Output of a DFT surrogate for materials that may not exist (not calculations):

ML-r2SCAN gives W at infinite dilution in elemental boron (space group Im$\bar{3}$m) a heat of solution from its element of 0.62 eV.
ML-r2SCAN+rVV10 predicts that Er5GeS5 (space group C2/m) has a bulk modulus of 79 GPa.
ML-r2SCAN with HSE06 band edges gives Ge incorporated on the O sublattice in O$_4$PtZn$_2$ (space group P2/c) (growth conditions most conducive to defect formation) (remark: further charges may be stable) a formation energy with Fermi level in mid gap of 6.08 eV.
ML-HSE06, on the structure from r2SCAN predicts that ordered Ba4.5Sr4.5Ta4CuHO14 (space group Cmm2, no. 35) has an electronic permittivity in HSE06 of 5.07.
ML-r2SCAN gives GeSc$_2$Se$_4$ (space group R$\bar{3}$m) an electronic permittivity by r2SCAN of 10.5.
ML-r2SCAN gives As$_5$Ca$_6$Ga$_3$Ge$_2$P$_3$Tl$_6$ (space group P$\bar{6}$m2) a shear modulus of 26.7 GPa.
ML-r2SCAN gives glassy SiAlYO$_x$N$_y$ (Si:Al:Y = 71:24:5, O:N = 63:37) (remark: a learned potential made the glass) a formation energy of -2.23 eV/atom.
ML-r2SCAN+rVV10 and PBEsol+U predicts that CrPSSe$_3$ (space group C2/m) has an electronic permittivity of 9.6.